Machine-learning estimates, not calculations

1. Ca(001) on SrMoO3(110) (cubic perovskite structure): ML-r2SCAN+rVV10 (remark: this method has passed no lab check, and failed one on pairs that react) work of separation 1.68 J/m²
2. P-4m2 InGaP2(100) [zincblende (110)] on Fm-3m K2Te(111): ML-r2SCAN+rVV10 work of separation 0.24 J/m²
3. F-43m GaAs(110) on P63/mmc AgCoO2(10-10): ML-r2SCAN+rVV10 work of separation 0.97 J/m²
4. CoGa3 (001) on a cubic La (111) substrate: ML-r2SCAN+rVV10 work of separation 2.87 J/m²
5. Hf3Te2 (001) on a NiSi2 (111) substrate: ML-r2SCAN+rVV10 work of separation 0.45 J/m²
6. Fm-3m ThGe(100) on Pm-3m TbZn(111): ML-r2SCAN+rVV10 work of separation 2.11 J/m²
7. GeSe (100) on a SrBiO3 (011) substrate: ML-r2SCAN+rVV10 work of separation 0.55 J/m²
8. V3Sb (100) on a ZnAl2Se4 (100) substrate: ML-r2SCAN+rVV10 (remark: this method failed a lab check: work of separation) work of separation 1.56 J/m²
9. SrZrN2 (10-14) on a BeS (110) substrate: ML-r2SCAN+rVV10 work of separation 1.03 J/m²
10. CuAl2 (101) on a CoGe2 (111) substrate: ML-r2SCAN+rVV10 work of separation 2.18 J/m²
11. Cu2WS4 (001) on a Rb2Se (110) substrate: ML-r2SCAN+rVV10 work of separation 0.27 J/m²
12. ZrMo2 (110) on a GaF3 (01-12) substrate: ML-r2SCAN+rVV10 (remark: this method failed a lab check: work of separation) work of separation 2.07 J/m²
13. NbAs (001) on a CdBr2 (0001) substrate: ML-r2SCAN+rVV10 (remark: this method failed a lab check: work of separation) work of separation 1.07 J/m²
14. P63/mmc Os(10-11) on Pm-3m ZrIr3(110): ML-r2SCAN+rVV10 work of separation 5.64 J/m²
15. Cmcm Zr3AlN(001) on Fm-3m TiN(100): ML-r2SCAN+rVV10 work of separation 1.94 J/m²
16. Mo5Si3 (100) on a ZrSi (001) substrate: ML-r2SCAN+rVV10 work of separation 3.51 J/m²
17. NdHg (110) on a TaON (100) substrate: ML-r2SCAN+rVV10 (remark: this method failed a lab check: work of separation) work of separation 1.81 J/m²
18. Ti3Al (20-21) on a ZnAl2Se4 (100) substrate: ML-r2SCAN+rVV10 (remark: this method failed a lab check: work of separation) work of separation 1.84 J/m²
19. SrCl2 (110) on a GaSb (110) substrate: ML-r2SCAN+rVV10 work of separation 0.31 J/m²
20. P6/mmm LaZn5(10-10) on P-3m1 SrZn2P2(0001): ML-r2SCAN+rVV10 (remark: this method failed a lab check: work of separation) work of separation 1.65 J/m²
21. Hf5Al3N (10-10) on a Li2AgSb (110) substrate: ML-r2SCAN+rVV10 (remark: this method failed a lab check: work of separation) work of separation 1.98 J/m²
22. BaZnOS (110) on an YCuS2 (001) substrate: ML-r2SCAN+rVV10 work of separation 0.92 J/m²
23. Ti5Te4 (110) on a Pd2Si (11-21) substrate: ML-r2SCAN+rVV10 work of separation 1.4 J/m²
24. Mo (100) on a MoSi2 (101) substrate: ML-r2SCAN+rVV10 work of separation 4.53 J/m²